| crystal | symmetry | system | functional | remark | result |
|---|---|---|---|---|---|
| Mg$_{2}$SiO$_{4}$ | Pnma | Al-on-Mg substitution (Al$_{Mg}$), in the growth that favours it most | ML-r2SCAN with HSE06 band edges | further charges may be stable | formation energy with Fermi level in mid gap -0.24 eV |
| Hf$_{4}$Zn$_{2}$FeCo$_{7}$(100) slab | P2/m | - | ML-DFT (r2SCAN) | - | surface energy 2.26 J/m² |
| TaS$_{3}$(131) slab | C2/m | - | ML-DFT (r2SCAN) | - | work function 4.91 eV |
| ScReH8WC10O12 | P3m1 | - | ML-r2SCAN+rVV10 | - | hole mass 12.7 m_e |
| C20H20N2O8 | P-1 | - | ML-r2SCAN+rVV10 | - | hole mass 9.0 m_e |
| amorphous In64W28Sn8 oxide | - | - | ML-r2SCAN+rVV10 | a learned potential made the glass | Young's modulus 85 GPa |
| Rb$_{2}$W(O$_{2}$)$_{4}$ | Pmmn | at 300 K | ML-DFT (r2SCAN) | - | isotopically pure lattice thermal conductivity 0.80 W/(m K) |
| CaPb$_{3}$Te$_{4}$ | R$\bar{3}$m | temperature: 300 | ML-DFT (r2SCAN) | - | mean lattice thermal conductivity with one isotope of each element at 300 K by the Boltzmann equation in r2SCAN 1.01 W/(m K) |
| Sc$_{6}$AlZn$_{18}$Co$_{2}$Sn$_{9}$ | P$\bar{4}$3m | - | ML-DFT (r2SCAN) | - | shear modulus 39.9 GPa |
| cubic Pd(111) on trigonal ZrTe$_{2}$(0001) | - | - | ML-r2SCAN+rVV10 | this method failed a lab check | work of separation 1.53 J/m² |
| Fe$_{2}$CoNi | Fm$\bar{3}$m | - | ML-DFT (r2SCAN) | - | shear modulus 82 GPa |
| Sr$_{3}$Zn$_{6}$Mo$_{2}$WN$_{12}$ | P1 | - | ML-G0W0 with spin-orbit coupling | - | estimated band gap 3.12 eV |
| Te$_{6}$Sn$_{2}$O(001) slab | P4/mnc | - | ML-DFT (PBEsol) | - | surface energy 0.16 J/m² |
| P-3m1 CaMg2Sb2(0001) on Aea2 Si2CN4(100) | - | - | ML-r2SCAN+rVV10 with HSE06 band edges | - | valence offset (film less substrate) 2.57 eV |
| AuCu$_{3}$/InAlAs$_{2}$(001) interface | - | - | ML-DFT (r2SCAN) | - | interface energy 0.83 J/m² |
| amorphous Sn63Mo24As13 oxide | - | - | ML-r2SCAN with HSE06's shift | a learned potential made the glass; this method failed a lab check | estimated Tauc gap 3.39 eV |
| Sn4SbC2Se | P2/m | - | ML-r2SCAN+rVV10 | - | plasma frequency 5.02 eV |
| ZrRuN(100) slab | Pnma | - | ML-DFT (r2SCAN) | - | surface energy 2.27 J/m² |
| interface of Ge with Ge$_{0.0625}$Si$_{0.9375}$, pseudomorphic on Ge(110) | - | - | ML-HSE06 + spin-orbit coupling | this method failed a lab check | electron barrier from the first layer into the second -0.42 eV |
| Li$_{3}$AgAu$_{2}$Ga$_{6}$O$_{12}$(2$\bar{1}$$\bar{1}$2) slab | P$\bar{3}$1m | - | ML-DFT (r2SCAN) | - | ionization potential 4.97 eV |
| AcSiBO$_{5}$(11$\bar{2}$0) slab | P3$_{1}$21 | - | ML-DFT (r2SCAN) | - | ionization potential 6.70 eV |
| BaHf/amorphous HfO$_{2}$ stack, with 4.5 O/nm² at the interface | - | - | ML-DFT (r2SCAN) | a learned potential made the glass; this method failed a lab check | effective work function 3.25 eV |
| Gd7Lu8O26 | P1 | - | ML-r2SCAN+U, with HSE06's ε∞ | - | static dielectric constant 14.4 |
| La$_{7}$SnTi$_{2}$(118) slab | I4/mmm | - | ML-DFT (r2SCAN) | - | surface energy 0.85 J/m² |
| AcB$_{2}$O$_{4}$Br | P$\bar{1}$ | - | ML-r2SCAN, without spin-orbit coupling, over all directions | - | mean electron effective mass 0.98 electron masses |
| (La,Gd)O$_{x}$-inserted amorphous SiO$_{2}$/HfO$_{2}$ (inserted cations: 75% La, 25% Gd) | - | - | ML-DFT (r2SCAN) | a learned potential made the glass; this method failed a lab check; the HfO2 is largely crystalline | threshold shift -0.608 V |
| ordered In$_{0.5}$Al$_{0.5}$PO$_{4}$ | C2/m | - | ML-PBEsol+U | without LO-TO splitting | highest zone-center phonon frequency 1182 cm⁻¹ |
| MgCaO$_{2}$ | P2$_{1}$/m | - | ML-DFT (r2SCAN) | - | shear modulus 80 GPa |
| MoGe2O6 | P2221 | - | ML-DFT (r2SCAN) | - | shear modulus 91 GPa |
| KMnSnCl$_{5}$ | C2/c | - | ML-r2SCAN+U+rVV10 | - | hole mass 1.61 m_e |
| LiMgVO4 | Imma | - | ML-DFT (r2SCAN) | - | estimated band gap 3.54 eV |
| AlC | P-3 | (3-2-11) surface | ML-DFT (r2SCAN) | - | adsorption energy of OH by r2SCAN -1.82 eV |